## Zr (10-11) on top of MgI2 (0001)
ML-r2SCAN+rVV10 with HSE06 band edges results
remark: this method failed a lab check
n-type Schottky barrier height: 0.50 eV

## Ba3Ge4 (space group Immm), Ba migration by the vacancy mechanism, path: the easiest
ML-r2SCAN on a learned potential's paths results
diffusion energy barrier: 0.88 eV

## amorphous SiO2/HfO2 with an oxide layer of 50% Ba and 50% Hg
ML-r2SCAN meta-GGA results
remark: a learned potential made the glass; this method failed a lab check; the HfO2 is largely crystalline
Vth change: -1.173 V

## CaGa2SnN4 (space group I-42m), (102) surface, from the bulk band edges
ML-r2SCAN meta-GGA results
ionization potential (IP): 4.71 eV